A fitted model's guesses for known or invented materials (not first-principles results).

La3Sc3As10Rh7 (space group Pm) by ML-DFT (r2SCAN) => longitudinal sound speed 5.0 km/s
Lu2(GeO2)3 (space group C2/m) by ML-DFT (r2SCAN) => longitudinal sound speed 4.2 km/s
hexagonal GeHf2Sb (space group #194) by ML-DFT (r2SCAN) => longitudinal sound speed 4.4 km/s
YRhNiAu (space group Pmmm) by ML-DFT (r2SCAN) => longitudinal sound speed 4.5 km/s
rhombohedral AuS3Se4V8 (space group #166) by ML-DFT (r2SCAN) => longitudinal sound speed 4.8 km/s
tetragonal Al3Ba2Ga4Zn (space group #115) by ML-DFT (r2SCAN) => longitudinal sound speed 4.4 km/s
tetragonal AuTi4Zn (space group #123) by ML-DFT (r2SCAN) => longitudinal sound speed 5.3 km/s
orthorhombic GdLa3O12Os3Zr (space group #62) by ML-r2SCAN+U => longitudinal sound speed 5.6 km/s
hexagonal CoCu2Sn (space group #194) by ML-DFT (r2SCAN) => longitudinal sound speed 4.7 km/s
hexagonal Cu6SrZn4 (space group #187) by ML-DFT (r2SCAN) => longitudinal sound speed 4.3 km/s
cubic O3SbTl (space group #227) by ML-DFT (r2SCAN) => longitudinal sound speed 5.1 km/s
orthorhombic Ge6La9Lu5Si4 (space group #51) by ML-DFT (r2SCAN) => longitudinal sound speed 4.1 km/s
cubic ILiO6Sr2 (space group #225) by ML-DFT (r2SCAN) => longitudinal sound speed 5.6 km/s
monoclinic C6H16N6O6 (space group #14) by ML-r2SCAN+rVV10 => longitudinal sound speed 4.5 km/s
monoclinic Ga4IrMoRhZn (space group #12) by ML-DFT (r2SCAN) => longitudinal sound speed 5.0 km/s
orthorhombic CoIrSb6 (space group #38) by ML-DFT (r2SCAN) => longitudinal sound speed 4.6 km/s